Surrogate-model predictions

{"formula": "I4/mmm TiAl3(101) on P-3m1 Sm2O2S(01-11)", "xc": "surrogate r2SCAN+rVV10", "remark": "this method failed a lab check: work of separation", "work of separation [J/m²]": 1.49}
{"formula": "hexagonal LiO(11-20) with a cubic MgPd(110) overlayer", "xc": "surrogate r2SCAN+rVV10", "remark": "this method failed a lab check: work of separation", "work of separation [J/m²]": 1.84}
{"formula": "cubic ScSb(100) with a monoclinic CoGe(001) overlayer", "xc": "surrogate r2SCAN+rVV10", "work of separation [J/m²]": 2.19}
{"formula": "antifluorite Na2O(111) with a trigonal Sc2C(0001) overlayer", "xc": "surrogate r2SCAN+rVV10", "remark": "this method failed a lab check: work of separation", "work of separation [J/m²]": 0.49}
{"formula": "P-4m2 InGaP2(112) [zincblende (110)] on Pnma LaGaO3(100)", "xc": "surrogate r2SCAN+rVV10", "work of separation [J/m²]": 1.48}
{"formula": "trigonal SrZn2P2(0001) with a cubic FeCo(110) overlayer", "xc": "surrogate r2SCAN+rVV10", "remark": "this method failed a lab check: work of separation", "work of separation [J/m²]": 2.33}
{"formula": "Co(0001) on MgF2(101) (rutile structure)", "xc": "surrogate r2SCAN+rVV10", "remark": "this method failed a lab check: a work of adhesion's change between two substrates", "work of separation [J/m²]": 0.56}
{"formula": "R-3c Ni3C(01-12) on Fm-3m HfB12(111)", "xc": "surrogate r2SCAN+rVV10", "work of separation [J/m²]": 5.11}
{"formula": "I4/mcm Ta2B(001) on I4/mcm Ba3TiS5(001)", "xc": "surrogate r2SCAN+rVV10", "remark": "this method failed a lab check: work of separation", "work of separation [J/m²]": 1.6}
{"formula": "cubic MgAu(111) with a C15 LuIr2(111) overlayer", "xc": "surrogate r2SCAN+rVV10", "work of separation [J/m²]": 2.8}
{"formula": "tetragonal Sn(101) with a cubic VH2(111) overlayer", "xc": "surrogate r2SCAN+rVV10", "work of separation [J/m²]": 1.04}
{"formula": "cubic Ge(110) with a hexagonal TaSi2(10-10) overlayer", "xc": "surrogate r2SCAN+rVV10", "remark": "this method failed a lab check: work of separation", "work of separation [J/m²]": 2.49}